Crystal  Symmetry  Functional  Static ε_r
Mg7Ni4N6O26  P4/mmm  ML-r2SCAN+U and HSE06  6.22
tricalcium tungstate  R-3  ML-r2SCAN+U  13.2
Mg2 O4 Ta1  I-4m2  ML-PBEsol+U  15.9
Ba2 In1 O6 W1  P21/c  ML-r2SCAN+U and HSE06  24.4